Predictions of a model fitted to DFT for possibly hypothetical materials:

compound	symmetry	functional	elastic constant (C33) [GPa]
Zr<sub>8</sub>PtPd<sub>3</sub> intermetallic	P4/mmm, no. 123	ML-r²SCAN	167
La<sub>5</sub>Zn intermetallic	P4/mmm, no. 123	ML-r²SCAN	40
InBi10Ag2	Fmmm	ML-r²SCAN	65
cesium chromium hydride CsCrH<sub>3</sub>	P6<sub>3</sub>/mmc, no. 194	ML-r²SCAN	104
Pd<sub>4</sub>AgAu<sub>5</sub> intermetallic	P4/mmm, no. 123	ML-r²SCAN	186
NaMn<sub>2</sub>H<sub>2</sub>Si<sub>3</sub>ScO<sub>11</sub>	P-1, no. 2	ML-r²SCAN+U	170
BaVPtO6	P312	ML-r²SCAN	110
sodium chromium fluoride Na<sub>2</sub>CrF<sub>6</sub>	P2<sub>1</sub>/c, no. 14	ML-r²SCAN+U	62
Sc<sub>4</sub>PdAu intermetallic	P4/mmm, no. 123	ML-r²SCAN	113
AlPtGa<sub>2</sub> intermetallic	Cmcm, no. 63	ML-r²SCAN	196
Ti<sub>2</sub>TaZn intermetallic	P4/mmm, no. 123	ML-r²SCAN	160
Hf2Au3Cu	P4mm	ML-r²SCAN	278
barium neodymium iron oxide Ba<sub>2</sub>NdFeO<sub>5</sub>	P2<sub>1</sub>/c, no. 14	ML-r²SCAN+U	127
ErSeO<sub>4</sub>I	P-1, no. 2	ML-r²SCAN	87
Zn<sub>2</sub>InSiSb<sub>4</sub>	I-42m, no. 121	ML-r²SCAN	70
Co<sub>3</sub>Ni intermetallic	Cmcm, no. 63	ML-r²SCAN	381